# A fitted model's guesses (not first-principles results)

Calculations on Fm3̄m Pd(110) grown on F4̄3m BN(110) with ML-r2SCAN+rVV10 (remark: this method failed a lab check) yield an interface separation energy of 1.80 J/m². Calculations on P6₃/mmc Co(0001) grown on Pmc2₁ InGaN₂(100) [wurtzite (11-20)] with ML-r2SCAN+rVV10 (remark: this method failed a lab check) yield an interface separation energy of 2.46 J/m². Calculations on Fm3̄m HfN(100) grown on R3̄c Al₂O₃(0001) with ML-r2SCAN+rVV10 (remark: this method failed a lab check) yield an interface separation energy of 1.72 J/m². Calculations on Pnma CaSnO3(001) on R-3m CdCN2(11-20) with ML-r2SCAN+rVV10 (remark: this method failed a lab check) yield an interface separation energy of 1.19 J/m². With ML-r2SCAN+rVV10, we obtain for I4₁md NbAs(103) grown on P3̄m1 SrZn₂P₂(0001) (remark: this method failed a lab check) an interface separation energy of 0.88 J/m². With ML-r2SCAN+rVV10, we obtain for P6₃/mmc AgAlO₂(101̄0) grown on C2/m HgCdO₂(100) (remark: this method failed a lab check) an interface separation energy of 0.77 J/m². With ML-r2SCAN+rVV10, we obtain for C2/c Cu6Sn5(110) on P43212 ZnP2(001) (remark: this method failed a lab check) an interface separation energy of 1.10 J/m². With ML-r2SCAN+rVV10, we obtain for P3̄m1 TiSe₂(0001) grown on Pm3̄m YAg(110) (remark: this method failed a lab check) an interface separation energy of 1.86 J/m². With ML-r2SCAN+rVV10, we obtain for P6₃mc GaN(101̄0) grown on P4₂/nmc HfO₂(101) (remark: this method failed a lab check) an interface separation energy of 1.51 J/m². With ML-r2SCAN+rVV10, we obtain for P2₁/m V₂O₅(001) grown on R3̄m CdCl₂(0001), lattice match 2 (remark: this method failed a lab check) an interface separation energy of 0.12 J/m². With ML-r2SCAN+rVV10, we obtain for P6₃/mmc WS₂(0001) grown on P4/nmm NdSF(001) (remark: this method failed a lab check) an interface separation energy of 0.30 J/m². Calculations on R3̄m Ge₄As₂Te₇(0001) grown on P4̄m2 CdZnTe₂(100) [zincblende (110)] with ML-r2SCAN+rVV10 (remark: this method failed a lab check) yield an interface separation energy of 0.23 J/m².